Estimates from a network trained on simulations for materials that may not exist:

1. Os₃Ir₆Sn₈V₂Al in P3̄m1, #164: ML-r²SCAN bulk modulus 181 GPa